formula; space group; system; functional; remark; result
GeVO4; Cmmm; (110) surface, from the bulk band edges; ML-DFT-HSE06; -; ionization potential (IP) 8.31 eV
BiS₄Ti₃; Cc; -; ML-r²SCAN+rVV10; without LO-TO splitting; top zone-centre optical mode 395 cm⁻¹
AgCs₆Ni₄Pt₄Sn; C2/c; -; ML-r²SCAN+rVV10; -; modulus of rigidity (G) 10.3 GPa
Au; -; dilute limit of Zr doping; ML-DFT-r2SCAN; -; solution energy E_sol (elemental solute reference) -1.84 eV